Estimates from a network trained on simulations for real and hypothetical materials:

- β-In0.25Al0.75GaO3/β-Ga0.75Al1.25O3 interface on β-Al0.25In0.25Ga1.5O3(010): an ML model of a dielectric-dependent hybrid + spin-orbit coupling (remark: this method failed a lab check) valence band step from β-Al1.25Ga0.75O3 to β-Al0.75In0.25GaO3 0.08 eV
- Nb5B2As (I4/mcm): ML-r²SCAN+rVV10 rigidity modulus 157 GPa
- trigonal CsLa(SeO4)2 (No. 147): ML-DFT-r2SCAN total (electronic + ionic) dielectric constant 7.5
- stack of two ZrSeS monolayers: ML-r²SCAN+rVV10 (remark: this method failed a lab check) work of separation 0.278 J/m^2
- a-SiO2/(Th,Be)O_x/a-HfO2 (Th:Be = 75:25 in the interlayer): ML-DFT-r2SCAN (remark: a learned potential made the glass; this method failed a lab check; the HfO2 is largely crystalline) ΔVt -0.318 V
- trigonal Re4O (No. 164): ML-DFT-r2SCAN estimated bandgap energy 0.00 eV
- monoclinic SiOSe (No. 14): ML-r²SCAN+rVV10 formation energy -1.71 eV/atom
- non-crystalline Ge–Al–Sc–O (18.2 at.% Ge, 16 at.% Al, 2.2 at.% Sc and 63.6 at.% O): ML-DFT-r2SCAN (remark: a learned potential made the glass) estimated band gap E_g including band-tail states 3.72 eV